Surrogate-model predictions

formula & symmetry & system & method & result \\
\hline
GeO2 & - & Br_int carrying total charge +3, α-quartz & ML-r2SCAN & activation energy for migration 1.2 eV \\
zinc-blende ZnS & - & interstitial Hf atoms in charge state +2 & estimated r2SCAN & migration barrier 1.3 eV \\
cuprite Cu2O & - & F(i) in charge state +1 & surrogate HSE06 & diffusion barrier 1.59 eV \\
MgO & Fm-3m & interstitial manganese diffusion, rock-salt, charge +1 & ML-predicted HSE06 & migration enthalpy 0.46 eV \\
ZnO & P63mc & +2 state of He_int, wurtzite & ML-r2SCAN & migration enthalpy 1.07 eV \\
InP & - & N(i) [-1], zinc-blende & surrogate r2SCAN & activation energy for migration 1.58 eV \\
SiC & - & mobile interstitial As in the +3 charge state, 4H & surrogate r2SCAN & diffusion barrier 2.4 eV \\
CaF2 & Fm-3m & vanadium migration by the interstitial mechanism, fluorite-type, charge +2 & ML-estimated r2SCAN & migration barrier 2.45 eV \\
BeO & - & interstitial Br atoms in charge state +1, wurtzite & estimated r2SCAN & migration barrier 1.89 eV \\
La2O3 & - & Ta_i(+2), hexagonal & surrogate r2SCAN & rate-limiting migration barrier 1.56 eV \\
fcc Al & - & I on the Al site paired with a Al vacancy & surrogate r2SCAN & kinetic barrier to long-range diffusion 0.98 eV \\
HfO2 & - & P in interstitial configuration carrying total charge +1, polar orthorhombic & ML-HSE06 & migration barrier 1.19 eV \\
HfSiO4 & I41/amd & migration of interstitial Ar, zircon-type, charge 0 & surrogate r2SCAN & migration barrier 0.18 eV \\
bixbyite Sc2O3 & - & interstitial Br atom, q = -1 & surrogate HSE06 & long-range migration barrier 1.71 eV \\
CdTe & F-43m & 0 state of mobile interstitial Ar, zinc-blende & surrogate r2SCAN & migration barrier 0.75 eV \\
Cu & - & vacancy-mediated Cr_Cu (V_Cu partner), fcc & ML-r2SCAN & migration enthalpy 0.73 eV \\
LaAlO3 & R-3c & migration of interstitial Pd, rhombohedral, charge +2 & estimated r2SCAN & migration barrier 2.24 eV \\
C & Fd-3m & As migration by the interstitial mechanism, diamond-cubic, charge 0 & ML-r2SCAN & migration barrier 4.42 eV \\
TiO2 & I41/amd & migration of interstitial As, anatase, charge +3 & surrogate r2SCAN & migration energy 1.4 eV \\
zinc-blende ZnTe & - & Mo interstitial in the +2 charge state & estimated r2SCAN & rate-limiting migration barrier 1.03 eV \\
Si & Fd-3m & migration of interstitial As, diamond-cubic, charge 0 & estimated HSE06 & energy barrier for diffusion (excluding formation) 0.33 eV \\
β-Ga2O3 & - & -3 state of the Mo_Ga–V_Ga complex & estimated r2SCAN & kinetic barrier to long-range diffusion 2.44 eV \\
bulk 2H-WSe2 & - & Re interstitial, q = +2 & ML-estimated HSE06 & energy barrier for diffusion (excluding formation) 1.27 eV \\
zincblende AlAs & - & interstitial vanadium diffusion, q = +1 & ML-predicted DFT-HSE06 & migration barrier 1.28 eV \\
SnO2 & P42/mnm & As_O + V_O complex with charge +1, rutile & ML-estimated r2SCAN & diffusion barrier 2.5 eV \\
ZnSe & F-43m & vacancy-mediated Ga diffusion, zinc-blende, on Se's site, paired with a vacancy of Se, charge +1 & ML-predicted r2SCAN & energy barrier for diffusion (excluding formation) 1.68 eV \\
TaC & Fm-3m & Nb_Ta bound to a nearest-neighbour Ta vacancy, rock-salt & ML-estimated r2SCAN & migration barrier 4.94 eV \\
ZrO2 & - & Ge on Zr moving with a neighbouring V_Zr carrying total charge -4, tetragonal & ML-r2SCAN & long-range migration barrier 2.96 eV \\
Al2O3 & R-3c & Cl on O moving with a neighbouring V_O [-1], corundum & surrogate r2SCAN & energy barrier for diffusion (excluding formation) 5.38 eV \\
WS2 & P63/mmc & Hf migration by the interstitial mechanism, bulk 2H, charge +2 & ML-r2SCAN & rate-limiting migration barrier 1.6 eV \\
GaP & - & C interstitial in the -1 charge state, zinc-blende & estimated r2SCAN & activation energy for migration 0.96 eV \\
Y2O3 & - & Ni interstitial carrying total charge +1, bixbyite & ML-HSE06 & migration barrier 0.94 eV \\